* orthorhombic LiYS2 (P2_12_12_1, No. 19), (001) face, from the bulk band edges: ML-HSE06 hybrid DFT ionization potential 6.5 eV
* monoclinic CoMnSi2O6 (C2/c, No. 15), (110) face, from the bulk band edges: ML-r²SCAN+U ionization potential 6.6 eV
* orthorhombic Hf2MgO5 (Cmcm, No. 63), (100) face, from the bulk band edges: ML-r2SCAN meta-GGA ionization potential 6.5 eV
* orthorhombic CaNiP2O7 (Pnma, No. 62), (001) face, from the bulk band edges: ML-HSE06 hybrid DFT ionization potential 8.7 eV
* rhombohedral Mn4Ca3SrC8O24 (R3m, No. 160), (11-20) face, from the bulk band edges: ML-r²SCAN+U ionization potential 5.4 eV
* tetragonal In2CS (I-42d, No. 122), (211) face, from the bulk band edges: ML-r2SCAN meta-GGA ionization potential 5.4 eV
* orthorhombic sodium tetraiodoaluminate (Pnma, No. 62), (210) face, from the bulk band edges: ML-r²SCAN+rVV10 ionization potential 6.7 eV
* chalcopyrite silver gallium telluride, (001) face, from the bulk band edges: ML-HSE06 hybrid DFT ionization potential 5.2 eV
* rhombohedral ZnCaAsCl (R-3m, No. 166), (0001) face, from the bulk band edges: ML-HSE06 hybrid DFT ionization potential 4.9 eV
* tetragonal Ag2SrO2 (I4_1/amd, No. 141), (321) face, from the bulk band edges: ML-r2SCAN meta-GGA ionization potential 4.2 eV
* orthorhombic VTaO5 (Pnma, No. 62), (011) face, from the bulk band edges: ML-r2SCAN meta-GGA ionization potential 9.5 eV
* monoclinic Pb3O3H2Cl2 (C2/m, No. 12), (20-1) face, from the bulk band edges: ML-r2SCAN meta-GGA ionization potential 6.4 eV
* tetragonal ReSrO4 (I4_1/a, No. 88), (001) face, from the bulk band edges: ML-r²SCAN+U ionization potential 4.5 eV
* orthorhombic InYBa2Te5 (Cmc2_1, No. 36), (010) face, from the bulk band edges: ML-HSE06 hybrid DFT ionization potential 5.8 eV
* Cu6UI10 (P-1), (010) surface, from the bulk band edges: ML-r²SCAN+rVV10 ionization potential 5.5 eV
* orthorhombic dicalcium silicide (Pnma, No. 62), (121) face, from the bulk band edges: ML-r2SCAN meta-GGA ionization potential 3.0 eV
* triclinic Ni7CoCr8O32 (P-1, No. 2), (010) face, from the bulk band edges: ML-r²SCAN+U ionization potential 7.7 eV
* BaBAsS4 (Pnma), (210) surface, from the bulk band edges: ML-r2SCAN meta-GGA ionization potential 5.8 eV
* orthorhombic Ba8SeS7O32 (P2_12_12, No. 18), (010) face, from the bulk band edges: ML-r2SCAN meta-GGA ionization potential 6.7 eV
* RaGa(BO3)F2 (P63/m), (10-10) surface, from the bulk band edges: ML-r2SCAN meta-GGA ionization potential 6.7 eV
* SbS2 (I4132), (100) surface, from the bulk band edges: ML-r²SCAN+rVV10 ionization potential 5.4 eV
* cubic magnesium fluoride (Pn-3m, No. 224), (111) face, from the bulk band edges: ML-r2SCAN meta-GGA ionization potential 10.0 eV
* orthorhombic NiLu2BaO5 (Immm, No. 71), (011) face, from the bulk band edges: ML-HSE06 hybrid DFT ionization potential 3.6 eV
* RbSeBr3 (P1), (3-10) surface, from the bulk band edges: ML-r²SCAN+rVV10 ionization potential 6.1 eV